Sc2TaN3 (Immm), (310) surface | ML-DFT (r2SCAN) | work function φ: 2.2 eV
GaMn5 (Cmmm, No. 65) | ML-DFT (r2SCAN) | E_f: -0.1 eV atom⁻¹